Surrogate-model predictions

- tetragonal AgGaTe2(101) with a hexagonal LaGa2(0001) overlayer: ML-r2SCAN+rVV10 (remark: this method failed a lab check: work of separation) work of separation (WoS) 2 J/m²
- Im-3m Na(110) on P63/mmc PdTe(10-11): ML-r2SCAN+rVV10 work of separation (WoS) 1.3 J/m²